# Machine-learning estimates for materials that may not exist (not first-principles results)

compound & space group & theory & modulus of rigidity (G) [GPa] \\
\hline
La$_{4}$Pb$_{11}$PdPt$_{2}$ & R$\bar{3}$, #148 & ML-r2SCAN+rVV10 & 20.6 \\
AgAl$_{2}$SiSr & Imm2, #44 & ML-DFT-r2SCAN & 45.9 \\